Rough figures, taken from calculations and perturbed at random

- wurtzite GaN, substitutional C on the N site as a nearest neighbour of F substituting for N: approximate HSE06 complex binding energy for total charge -1 -0.24 eV
- polar orthorhombic HfO2 (space group Pca21), Si replacing a Hf atom next to substitutional Y on the Hf sublattice: approximate HSE06 pair binding energy at total charge -3 -0.17 eV
- α-Al2O3, missing O atom beside a La_Al substitution: approximate HSE06 (remark: a lower state of La_Al–v_O(+3) may be missing) binding energy at E_F = the valence band's top 1.8 eV
- α-quartz SiO2, N on O's site next to S on O's site: approximate HSE06 (remark: the host may rearrange around N_O–S_O(+2)) energy released by the reaction N_O(+1) + S_O(+1) → N_O–S_O(+2) 1.71 eV
- Hf0.5Zr0.5O2 in hafnia's polar orthorhombic form, with Hf and Zr in alternate (001) planes, substitutional fluorine on the oxygen sublattice beside aluminum on the zirconium site: approximate HSE06 binding energy for Al_Zr(-1) + F_O(0) → Al_Zr–F_O(-1) 0.38 eV